None of the values below was calculated or measured; each is a machine-learned estimate of what the named method would yield. Some random noise has been added.

The ML-estimated HSE06 data give the interstitial-to-cluster binding energy for an interstitial Cr atom added to a monovacancy with three N substituted in its first shell in α-germanium (remark: all defects neutral) as 3.2 eV.
The binding energy (positive if they attract) (between neutral defects) obtained with ML-estimated HSE06 for the complex formed by O at a substitutional site and Au at a substitutional site in diamond cubic elemental silicon (#227) is 1.7 eV.
The value we adopt for the ML-estimated HSE06 binding energy (positive if they attract) (between neutral defects) of the Zr_Si-S_Ge associate in zincblende SiGe (long-range-ordered alloy) is about 2.15 eV.
The short answer is that the ML-estimated HSE06 total cluster binding energy for the SbSV complex in Si-I (remark: all defects neutral) is 4.72 eV.
